Machine-learning estimates, not calculations

Calculations on diffusing F interstitials with charge +1 in SiC (3C) with surrogate r2SCAN yield a diffusion barrier of 2.3 eV.

With ML-DFT-r2SCAN, we obtain for vanadium hopping between interstitial positions in cuprite cuprous oxide (space group Pn-3m, no. 224) (charge state 0) a migration barrier of 0.82 eV.